Machine-learning estimates, not calculations

Formula  Functional  Remark  Work of separation W$_{sep}$ [J/m^2]
Sn(100) on Al2O3(01−12) (corundum structure)  surrogate r²SCAN+rVV10  this method failed a lab check: a work of adhesion's change between two substrates  0.52